Approximate values from a learned model for known or invented materials (not simulated directly)

Calculations on melt-quenched amorphous Ta23.3Lu7.4O69.3 with ML-r²SCAN+rVV10 (remark: a learned potential made the glass) yield a ρ of 8.03 g cm⁻³.
With ML-r2SCAN, we obtain for melt-quenched amorphous CaSiN (atomic ratio Ca:Si:N = 10:37:53) (remark: a learned potential made the glass) a ρ of 2.94 g cm⁻³.
With ML-r²SCAN+rVV10, we obtain for melt-quenched amorphous Al–Si–Hf–O–N (31.5 at.% Al, 7.7 at.% Si, 3.4 at.% Hf, 33.3 at.% O and 24.1 at.% N) (remark: a learned potential made the glass) a ρ of 3.79 g cm⁻³.
Calculations on a-ZrMgTaTi (atomic ratio Zr:Mg:Ta:Ti = 32:32:25:11) with ML-r2SCAN (remark: a learned potential made the glass) yield a ρ of 6.90 g cm⁻³.
With ML-r²SCAN+rVV10, we obtain for melt-quenched amorphous Hf–O–N (40.5 at.% Hf, 16.7 at.% O and 42.9 at.% N) (remark: a learned potential made the glass) a ρ of 10.30 g cm⁻³.
Calculations on melt-quenched amorphous GeTe (atomic ratio Ge:Te = 53:47) with ML-r²SCAN+rVV10 (remark: a learned potential made the glass) yield a ρ of 5.51 g cm⁻³.
Calculations on melt-quenched amorphous Al19.5Nb14.7O65.9 with ML-r²SCAN+rVV10 (remark: a learned potential made the glass) yield a ρ of 3.97 g cm⁻³.
Calculations on amorphous B37Al35Si20Zr8 oxide with ML-r²SCAN+rVV10 (remark: a learned potential made the glass) yield a ρ of 2.64 g cm⁻³.
With ML-r²SCAN+rVV10, we obtain for melt-quenched amorphous GeTeS (atomic ratio Ge:Te:S = 49:12:39) (remark: a learned potential made the glass) a ρ of 4.13 g cm⁻³.
Calculations on non-crystalline ZnO-GeO2-Ga2O3 (37.5 mol% GeO2 and 4.2 mol% Ga2O3, balance ZnO) with ML-r²SCAN+rVV10 (remark: a learned potential made the glass) yield a ρ of 5.03 g cm⁻³.
Calculations on melt-quenched amorphous B24.3Sr9.2Al8.4O58.2 with ML-r²SCAN+rVV10 (remark: a learned potential made the glass) yield a ρ of 2.92 g cm⁻³.
Calculations on amorphous Al58Ti21Zn21 oxide with ML-r²SCAN+rVV10 (remark: a learned potential made the glass) yield a ρ of 3.73 g cm⁻³.
With ML-r2SCAN, we obtain for a-CoNbB (atomic ratio Co:Nb:B = 79:8:13) (remark: a learned potential made the glass) a ρ of 8.58 g cm⁻³.
Calculations on amorphous Ge64As36 oxide with ML-r²SCAN+rVV10 (remark: a learned potential made the glass) yield a ρ of 3.80 g cm⁻³.
With ML-r²SCAN+rVV10, we obtain for melt-quenched amorphous GeTeS (atomic ratio Ge:Te:S = 35:36:29) (remark: a learned potential made the glass) a ρ of 4.41 g cm⁻³.
With ML-r2SCAN, we obtain for amorphous Ni36Si48Y10Mo6 (remark: a learned potential made the glass) a ρ of 5.90 g cm⁻³.